Calculated results with some random noise added

Compound & Case & Method & Remark & E(2-/3-) - E_VBM [eV] \\
\hline
hexagonal BN & pair made of an Al dopant on a B site and the B vacancy & approximate DFT-HSE06 & Al_B–v_B(-2) has rearranged away from the named sites; Al_B–v_B(-3) has rearranged away from the named sites; Al_B–v_B(-3) may not be converged & 5.08 \\